A fitted model's guesses for materials that may not exist

ML-r2SCAN+U+rVV10 run on Bi2CoO3(PO4) (space group Pbcm) finished: me* = 2.8 m₀
ML-r2SCAN+rVV10 run on CsLa2CuTeSe3 (space group Cmcm) finished: me* = 0.72 m₀
ML-r²SCAN run on MgTaSbO6 (space group P-31c) finished: me* = 0.81 m₀
ML-r²SCAN run on SrMg2MnS4 (space group Cmcm) finished: me* = 1.02 m₀